Estimated by a model fitted to DFT

With estimated r²SCAN+rVV10, we obtain for an InTe(111)/YSi(010) stack an ideal work of separation of 1.67 J/m². With estimated r²SCAN+rVV10, we obtain for a HfRu(110)/TeO2(101) stack (remark: this method failed a lab check: work of separation) an ideal work of separation of 2.84 J/m². With estimated r²SCAN+rVV10, we obtain for an YPt3(100)/tetragonal GeO2(100) stack (remark: this method failed a lab check: work of separation) an ideal work of separation of 1.63 J/m². With estimated r²SCAN+rVV10, we obtain for an Y2C(0001)/Sc2C(0001) stack an ideal work of separation of 1.98 J/m². Calculations on an AgGaS2(101)/AlInAs2(100) [zincblende (110)] stack with estimated r²SCAN+rVV10 yield an ideal work of separation of 1.06 J/m². With estimated r²SCAN+rVV10, we obtain for a PtGeSe(010)/Ba3P4(110) stack an ideal work of separation of 0.95 J/m². Calculations on a GaP(111)B/Cs2TeCl6(111) stack with estimated r²SCAN+rVV10 yield an ideal work of separation of 0.45 J/m². With estimated r²SCAN+rVV10, we obtain for a CaTi2O4(010)/SrCaGe(100) stack (remark: this method failed a lab check: work of separation) an ideal work of separation of 1.35 J/m².